Estimated by a model fitted to DFT

## Hf1 O2 (space group Pca21), Y-Te pair (Y_Hf–Te_O)
estimated DFT-HSE06 results
remark: shallow levels aren't counted
E(+7/+5) - E_VBM: 0.61 eV

## monoclinic ZrO2 (space group P21/c), Ti-Se pair (Ti_Zr–Se_O)
estimated DFT-HSE06 results
remark: shallow levels aren't counted
E(0/-1) - E_VBM: 3.78 eV

## θ-Al2O3, Co-P pair (Co_i–P_Al)
ML-predicted DFT-HSE06 results
remark: shallow levels aren't counted
E(+4/+3) - E_VBM: 1.59 eV

## diamond (C), Na-Au pair (Na_i–Au_C)
ML-estimated DFT-HSE06 results
remark: shallow levels aren't counted
E(0/-1) - E_VBM: 2.7 eV

## 4H-SiC, Sn-Si pair (Sn_C–Si_C)
surrogate DFT-HSE06 results
remark: shallow levels aren't counted
E(+2/+1) - E_VBM: 0.8 eV